Surrogate-model predictions

With ML-r2SCAN, we obtain for Si on interstitial sites in charge state 0 in zinc-blende GaP a hopping barrier for long-range diffusion of 0.79 eV.

Calculations on interstitial Te in the 0 charge state in Ga2O3 (β-phase) with estimated r2SCAN yield a migration barrier of 0.48 eV.

With ML-predicted r2SCAN, we obtain for F_O + V_O complex in the +3 charge state in TiO2 (anatase) a hopping barrier for long-range diffusion of 1.31 eV.

With ML-estimated HSE06, we obtain for Ge_int in charge state +2 in zircon, ZrSiO4 a migration energy of 0.6 eV.

Calculations on H substituting Si and migrating via a Si vacancy [-1] in 3C-SiC with estimated r2SCAN yield a migration enthalpy of 4.57 eV.

With ML-estimated r2SCAN, we obtain for migration of interstitial As in YOF [R-3m] (rhombohedral, charge -1) a diffusion barrier of 1.12 eV.

With ML-estimated r2SCAN, we obtain for the +2 state of interstitial Fe in wurtzite ZnO a migration barrier of 0.84 eV.

With ML-r2SCAN, we obtain for interstitial Cr atoms carrying total charge +1 in Al2O3 (corundum) a migration barrier of 3.18 eV.

With estimated r2SCAN, we obtain for Mo-site I with an adjacent Mo vacancy in bcc Mo a diffusion barrier of 1.66 eV.

Calculations on vacancy-mediated Pd_Nb (V_Nb partner) in Nb [Im-3m] (bcc) with surrogate r2SCAN yield a rate-limiting migration barrier of 1.23 eV.

Calculations on C-site Cu with an adjacent C vacancy with charge -2 in diamond with ML-predicted r2SCAN yield a migration barrier of 7.08 eV.

Calculations on Pt migration by the interstitial mechanism in ZnTe [F-43m] (zinc-blende, charge 0) with ML-predicted r2SCAN yield an activation energy for migration of 0.58 eV.

Calculations on B_i^-1 in tetragonal ZrO2 with ML-predicted r2SCAN yield a hopping barrier for long-range diffusion of 1.63 eV.

With ML-predicted r2SCAN, we obtain for Na_Mg–V_Mg pair [-3] in rock-salt MgO a long-range migration barrier of 2.05 eV.

Calculations on the +1 state of the interstitial F atom in AlAs (zinc-blende) with ML-predicted r2SCAN yield a migration energy of 1.36 eV.

With surrogate HSE06, we obtain for B_i(0) in GeO2 [P3121] (α-quartz) a migration energy of 1.82 eV.